# Neural-network predictions (not first-principles results)

According to ML-r²SCAN+rVV10, I-42m Cu2HgSiTe4(001) on F-43m InP(100) (remark: this method failed a lab check) has an ideal work of separation of 1.3 J m⁻².